## Cmc2_1 BaMgF4 (010)/Pnma YAlO3 (100), lattice match 2
ML-r²SCAN+rVV10 results
remark: this method failed a lab check
work of separation W_sep: 1.07 J m-2

## Immm Rb2PtS2 (001)/Fm-3m Cu (111), lattice match 2
ML-r²SCAN+rVV10 results
remark: this method failed a lab check
work of separation W_sep: 0.55 J m-2

## P-3m1 Ge2Sb2Te5(0001) on P63/mmc Mg(0001), fit 4
ML-r²SCAN+rVV10 results
remark: this method failed a lab check
work of separation W_sep: 0.61 J m-2

## P6_3mc MoN (10-10)/P6/mmm TaB2 (0001), lattice match 4
ML-r²SCAN+rVV10 results
remark: this method failed a lab check
work of separation W_sep: 4.77 J m-2

## Fm-3m Co(100) on C2/m CuAl(001)
ML-r²SCAN+rVV10 results
remark: this method failed a lab check
work of separation W_sep: 3.79 J m-2

## Pmmn RuB2 (110)/P-3m1 Ta2C (0001)
ML-r²SCAN+rVV10 results
remark: this method failed a lab check
work of separation W_sep: 5.33 J m-2

## P63/mmc RhTe(10-11) on P63/mmc Lu(0001), fit 2
ML-r²SCAN+rVV10 results
remark: this method failed a lab check
work of separation W_sep: 3.33 J m-2

## Im-3m Mo (110)/P6_3/mmc NbSe2 (0001)
ML-r²SCAN+rVV10 results
remark: this method failed a lab check
work of separation W_sep: 2.28 J m-2

## C2/m CuAl (001)/Fm-3m Mg2Sn (111)
ML-r²SCAN+rVV10 results
remark: this method failed a lab check
work of separation W_sep: 1.59 J m-2

## Fm-3m K2PdCl6 (111)/I-42d SiO2 (001)
ML-r²SCAN+rVV10 results
remark: this method failed a lab check
work of separation W_sep: 0.83 J m-2

## Fm-3m NaCl(100) on P-3m1 Er2O2Se(0001), fit 3
ML-r²SCAN+rVV10 results
remark: this method failed a lab check
work of separation W_sep: 0.39 J m-2

## P6_3mc ZnO (11-20)/R-3m RbLaO2 (10-14)
ML-r²SCAN+rVV10 results
remark: this method failed a lab check
work of separation W_sep: 1.38 J m-2

## Fm-3m Xe(100) on Pnma IrSi(011)
ML-r²SCAN+rVV10 results
remark: this method failed a lab check
work of separation W_sep: 0.21 J m-2

## P4/nmm LaSF (001)/Pnma CaTiO3 (100)
ML-r²SCAN+rVV10 results
remark: this method failed a lab check
work of separation W_sep: 1.13 J m-2

## Fd-3m TiW (110) [bcc (110)]/Fm-3m LaN (100)
ML-r²SCAN+rVV10 results
remark: this method failed a lab check
work of separation W_sep: 2.45 J m-2

## Fd-3m Ti2C (100)/P6_3/mmc Ti3Al (10-10)
ML-r²SCAN+rVV10 results
remark: this method failed a lab check
work of separation W_sep: 4.08 J m-2

## P6_3/mmc PtSb (10-11)/Pnma SrV2O6 (100)
ML-r²SCAN+rVV10 results
remark: this method failed a lab check
work of separation W_sep: 0.50 J m-2

## Ccce AuSn4 (001)/Fd-3m La2Sn2O7 (100)
ML-r²SCAN+rVV10 results
remark: this method failed a lab check
work of separation W_sep: 1.36 J m-2

## Fm-3m Ba2MgWO6(100) on I4/m Ta4N5(001)
ML-r²SCAN+rVV10 results
remark: this method failed a lab check
work of separation W_sep: 2.98 J m-2

## Fm-3m SrSe (100)/R-3m Ba3V2O8 (01-12)
ML-r²SCAN+rVV10 results
remark: this method failed a lab check
work of separation W_sep: 0.59 J m-2

## Fm-3m NaF (100)/I-42d ZnGeAs2 (101)
ML-r²SCAN+rVV10 results
remark: this method failed a lab check
work of separation W_sep: 0.21 J m-2

## P213 PtAl(111) on I41/amd Mg2NF(100)
ML-r²SCAN+rVV10 results
remark: this method failed a lab check
work of separation W_sep: 1.92 J m-2

## P6_3/mmc Re (10-11)/Fm-3m YP (100)
ML-r²SCAN+rVV10 results
remark: this method failed a lab check
work of separation W_sep: 2.95 J m-2

## Fd-3m LiZn (100)/Cmcm Fe3Al2Si4 (001), lattice match 2
ML-r²SCAN+rVV10 results
remark: this method failed a lab check
work of separation W_sep: 2.58 J m-2